Estimates from a network trained on simulations (not simulated directly)

With ML-DFT-r2SCAN, we obtain for Pd2Ga2Bi [P4/mbm] a density of electronic states at ε_F of 0.326 per eV per atom.